{"formula": "Mo2NaO4Rb", "sg": "P2/m, monoclinic", "xc": "ML-r²SCAN+U+rVV10", "bulk modulus B_0 [GPa]": 112}
{"formula": "monolayer PbI2 on 1T-TaSe2", "xc": "ML-r²SCAN+rVV10", "unrelaxed interfacial cleavage energy [J/m²]": 0.21}
{"formula": "melt-quenched amorphous Mo0.67B0.29Zr0.04", "xc": "ML-r2SCAN", "remark": "a learned potential made the glass", "gravimetric density [g cm⁻³]": 8.85}
{"formula": "LiCaP", "sg": "Pnma", "case": "(001) surface", "xc": "ML-r2SCAN", "surface energy per unit area [J/m²]": 0.93}